Estimates, from a fitted model

Columns: ML-estimated formation enthalpy [eV/atom]; ML-estimated thermal conductivity [W/(m K)]; ML-estimated Debye temperature [K]; ML-estimated elastic modulus [GPa]
Cu3Mg -0.09, 202, 322, 100
CaP3 -0.70, 3.48, 366, 78
tetragonal CdAg2GeSe4 (space group I-4) -0.36, 0.58, 177, 39.9
AlSCl -1.59, 3.09, 268, 32.1
Ir5Yb -0.28, 27.3, 281, 295
AlS -1.22, 11.6, 323, 53
Cu3SbTe4 -0.12, 6.0, 207, 52
Y2Ga -0.56, 5.2, 276, 84
Gd5Mg3 -0.13, 6.6, 195, 51
LuNi12 -0.17, 52, 402, 210
Zr2Cd3TeO10 -2.24, 2.02, 441, 181
LuFO (space group R-3m) -4.18, 6.3, 385, 199
monoclinic LaTeBr (space group P2_1/c) -2.01, 0.97, 191, 50
NGe -0.18, 51, 433, 147
TiIn3 -0.18, 34.8, 279, 117
Be6Al4Si3C3 -0.14, 26.2, 851, 238
Mg2ZnN2 -0.64, 7.2, 549, 156
Cl2O5 -0.03, 2.20, 206, 18.0
Co2PHO5 -1.81, 3.37, 429, 93
KDyO2 -3.08, 5.1, 395, 136
TmLi2 0.02, 24.6, 193, 20.8
Sc3O8 -2.64, 5.3, 619, 182
Li3Sb5Br18Cl10 -0.84, 0.71, 135, 14.1
Cs2PdF4 -2.43, 1.08, 168, 24.3